Estimates for ideal, clean interfaces

According to surrogate r2SCAN+rVV10, ScPt3(111) on top of AlB2-type YSi2(10-10) has a work of separation per unit area of 3.15 J/m2.
At the surrogate r2SCAN+rVV10 level, DyH2(110) on top of Cs(100) shows a work of separation per unit area of 0.44 J/m2.
At the surrogate r2SCAN+rVV10 level, NiB(111) on top of ScGe(001) shows a work of separation per unit area of 2.57 J/m2.
At the surrogate r2SCAN+rVV10 level, Hf(10-10) on top of TiB2(0001) shows a work of separation per unit area of 7.93 J/m2.
At the surrogate r2SCAN+rVV10 level, Ti2AlN(0001) on top of Co2B(211) shows a work of separation per unit area of 5.46 J/m2.
At the surrogate r2SCAN+rVV10 level, Hf5Ge3(10-10) on top of ZrW2(100) shows a work of separation per unit area of 4.39 J/m2.
At the surrogate r2SCAN+rVV10 level, SrMg(110) on top of HfH2(112) shows a work of separation per unit area of 1.69 J/m2.
According to surrogate r2SCAN+rVV10, Ta5B6(010) on top of Ta2GaC(0001) has a work of separation per unit area of 6.27 J/m2.